Estimated by a model fitted to DFT

At the surrogate r2SCAN+rVV10 level, I4/mmm MoSi2(101) on I4/mcm Ni2B(211) shows a work of separation of 4.18 J/m².